ML-r2SCAN with HSE06 band edges gives a substitutional Sc impurity at the Ti site (ScTi) in rhombohedral O3PbTi [R3c] (under the most favorable growth conditions for the defect) (remark: further charges may be stable) a midgap formation energy of -0.20 eV.

ML-r2SCAN+rVV10 with HSE06 band edges predicts that a S vacancy (VS) in monoclinic As5O6S9Zn5 [C2/m] (under the most favorable growth conditions for the defect) (remark: further charges may be stable) has a midgap formation energy of 0.92 eV.

ML-r2SCAN with HSE06 band edges predicts that a substitutional Ba impurity at the Al site (BaAl) in grossite Al4CaO7 (under the most favorable growth conditions for the defect) (remark: further charges may be stable) has a midgap formation energy of 3.37 eV.

ML-r2SCAN with HSE06 band edges gives a substitutional Si impurity at the P site (SiP) in orthorhombic Al2Ca5P6 [Pbam] (under the most favorable growth conditions for the defect) (remark: further charges may be stable) a midgap formation energy of 1.62 eV.

an ML model of the study of a defect (r2SCAN, against HSE06's band edges) predicts that a substitutional Ga impurity at the N site (GaN) in hexagonal MoN2 [P-6m2] (remark: further charges may be stable) has a formation energy of the defect with the Fermi level at mid-gap, under growth conditions that favour it of 5.97 eV.

ML-r2SCAN with HSE06 band edges gives a Ba-on-Ca antisite (BaCa) in tetragonal AsBaCaF [P4/nmm] (under the most favorable growth conditions for the defect) (remark: further charges may be stable) a midgap formation energy of 0.88 eV.

ML-r2SCAN with HSE06 band edges predicts that a N vacancy (VN) in triclinic C13H16I2N4O [P-1] (under the most favorable growth conditions for the defect) (remark: further charges may be stable) has a midgap formation energy of 1.58 eV.

ML-r2SCAN with HSE06 band edges gives a substitutional Co impurity at the Hf site (CoHf) in orthorhombic Er2HfS5 [Pnma] (under the most favorable growth conditions for the defect) (remark: further charges may be stable) a midgap formation energy of 1.58 eV.

ML-r2SCAN+rVV10 with HSE06 band edges predicts that Al on Mg's site in MgCdTe2 [P3m1] (in the growth that favours it most) (remark: further charges may be stable) has a midgap formation energy of 0.03 eV.

ML-r2SCAN+rVV10 with HSE06 band edges predicts that a Ba-on-Lu antisite (BaLu) in cubic Ba2Cu2Ge3Lu2Sn2Te11 [P23] (under the most favorable growth conditions for the defect) (remark: further charges may be stable) has a midgap formation energy of 0.76 eV.

ML-r2SCAN with HSE06 band edges predicts that Y on Cd's site in CdGa4As4Se [R3m] (in the growth that favours it most) (remark: further charges may be stable) has a midgap formation energy of 1.35 eV.

an ML model of the study of a defect (r2SCAN, against HSE06's band edges) gives interstitial F in Bi2Mo3O12 [P21/c] (remark: further charges may be stable) a formation energy of the defect with the Fermi level at mid-gap, under growth conditions that favour it of 1.23 eV.

ML-r2SCAN with HSE06 band edges gives a substitutional Al impurity at the Be site (AlBe) in tetragonal As2BeSi [I-42d] (under the most favorable growth conditions for the defect) (remark: further charges may be stable) a midgap formation energy of 0.52 eV.

ML-r2SCAN with HSE06 band edges predicts that a Te-on-Ga antisite (TeGa) in trigonal GaO6ScTe [P-31c] (under the most favorable growth conditions for the defect) (remark: further charges may be stable) has a midgap formation energy of 1.28 eV.

ML-r2SCAN with HSE06 band edges predicts that a substitutional Mn impurity at the Si site (MnSi) in monoclinic Ba2MgO7Si2 (under the most favorable growth conditions for the defect) (remark: further charges may be stable) has a midgap formation energy of 1.01 eV.

an ML model of the study of a defect (r2SCAN, against HSE06's band edges) predicts that interstitial Zn in AlF3 [Cmcm] (remark: further charges may be stable) has a formation energy of the defect with the Fermi level at mid-gap, under growth conditions that favour it of 1.11 eV.

ML-r2SCAN with HSE06 band edges gives a W-on-N antisite (WN) in orthorhombic N5Sc3W [Pnma] (under the most favorable growth conditions for the defect) (remark: further charges may be stable) a midgap formation energy of 4.12 eV.

ML-r2SCAN with HSE06 band edges predicts that the H interstitial (H(i)) in tetragonal Ca2Ge7O16 [P-4b2] (under the most favorable growth conditions for the defect) (remark: further charges may be stable) has a midgap formation energy of 0.06 eV.

ML-r2SCAN with HSE06 band edges gives interstitial H in BaGe2O5 [Cmce] (in the growth that favours it most) (remark: further charges may be stable) a midgap formation energy of -0.06 eV.

ML-r2SCAN with HSE06 band edges predicts that a Tl vacancy (VTl) in monoclinic PSe4SrTl [P2_1/m] (under the most favorable growth conditions for the defect) (remark: further charges may be stable) has a midgap formation energy of 0.06 eV.

ML-r2SCAN with HSE06 band edges gives a K-on-S antisite (KS) in triclinic CoKO8S2 [P-1] (under the most favorable growth conditions for the defect) (remark: further charges may be stable) a midgap formation energy of 5.54 eV.

ML-r2SCAN with HSE06 band edges gives Ge on Bi's site in SiGe7Bi4O22 [C2/c] (in the growth that favours it most) (remark: further charges may be stable) a midgap formation energy of 1.89 eV.

ML-r2SCAN with HSE06 band edges predicts that Hf on La's site in LaInO3 [Pnma] (in the growth that favours it most) (remark: further charges may be stable) has a midgap formation energy of 0.83 eV.

ML-r2SCAN with HSE06 band edges gives a substitutional N impurity at the O site (NO) in orthorhombic BaBe2O7Si2 [Pmn2_1] (under the most favorable growth conditions for the defect) (remark: further charges may be stable) a midgap formation energy of 1.08 eV.

an ML model of the study of a defect (r2SCAN, against HSE06's band edges, with one trapped carrier's self-interaction removed) predicts that a substitutional Tm impurity at the Al site (TmAl) in rhombohedral AlBiO3 [R3c] (remark: further charges may be stable) has a formation energy of the defect with the Fermi level at mid-gap, under growth conditions that favour it of 1.97 eV.

ML-r2SCAN with HSE06 band edges gives the Ge self-interstitial (Ge(i)) in orthorhombic GeS2 [Pbcn] (under the most favorable growth conditions for the defect) (remark: further charges may be stable) a midgap formation energy of 1.31 eV.

ML-r2SCAN+rVV10 with HSE06 band edges predicts that a substitutional F impurity at the S site (FS) in tetragonal AgCd2InS4 [I-42m] (under the most favorable growth conditions for the defect) (remark: further charges may be stable) has a midgap formation energy of 1.05 eV.

ML-r2SCAN with HSE06 band edges gives P vacancy in GaP [F-43m] (in the growth that favours it most) (remark: further charges may be stable) a midgap formation energy of 2.83 eV.

ML-r2SCAN with HSE06 band edges gives a substitutional Se impurity at the P site (SeP) in tetragonal MgP2 [P4_32_12] (under the most favorable growth conditions for the defect) (remark: further charges may be stable) a midgap formation energy of 1.78 eV.

ML-r2SCAN with HSE06 band edges predicts that Ga on La's site in LiLaGa4S8 [Fddd] (in the growth that favours it most) (remark: further charges may be stable) has a midgap formation energy of 1.99 eV.

ML-r2SCAN with HSE06 band edges predicts that F on O's site in CsTa3O6(SeO3)2 [P-3m1] (in the growth that favours it most) (remark: further charges may be stable) has a midgap formation energy of -0.35 eV.